| crystal | functional | remark | result |
|---|---|---|---|
| GaAs0.75Sb0.25/Al0.8125Ga0.1875As on InP(001) | ML-HSE06 + spin-orbit coupling | this method failed a lab check | band offset CBM(Al0.8125Ga0.1875As) − CBM(GaAs0.75Sb0.25) 0.4 eV |
| GaSb/In0.875Al0.125P on InP(001) | ML-HSE06 + spin-orbit coupling | this method failed a lab check | band offset CBM(In0.875Al0.125P) − CBM(GaSb) -0.4 eV |
| Si1−xGex (x = 0.15625)/Si1−xGex (x = 0.3125) (substrate: Si0.375Ge0.625(001)) | ML-HSE06 + spin-orbit coupling | this method failed a lab check | band offset CBM(Si0.6875Ge0.3125) − CBM(Si0.84375Ge0.15625) 0.1 eV |
| Si0.3125Ge0.6875/Si0.375Ge0.625 on Si(001) | ML-HSE06 + spin-orbit coupling | this method failed a lab check | band offset CBM(Si0.375Ge0.625) − CBM(Si0.3125Ge0.6875) 0.0 eV |
| GaSb/In0.8125Ga0.1875As0.9375P0.0625 on GaSb(001) | ML-HSE06 + spin-orbit coupling | this method failed a lab check | band offset CBM(In0.8125Ga0.1875As0.9375P0.0625) − CBM(GaSb) -0.8 eV |
| Ge/In0.0625Al0.5625Ga0.375As0.3125P0.6875 on Ge(001) | ML-HSE06 + spin-orbit coupling | this method failed a lab check | band offset CBM(In0.0625Al0.5625Ga0.375As0.3125P0.6875) − CBM(Ge) -0.1 eV |
| In0.6875Ga0.3125As0.5625P0.4375/gallium antimonide (substrate: GaSb(001)) | ML-HSE06 + spin-orbit coupling | this method failed a lab check | band offset CBM(GaSb) − CBM(In0.6875Ga0.3125As0.5625P0.4375) 0.7 eV |
| AlAs1−xSbx (x = 0.625)/GaAs1−xSbx (x = 0.8125) (substrate: GaSb(001)) | ML-HSE06 + spin-orbit coupling | this method failed a lab check | band offset CBM(GaAs0.1875Sb0.8125) − CBM(AlAs0.375Sb0.625) -0.4 eV |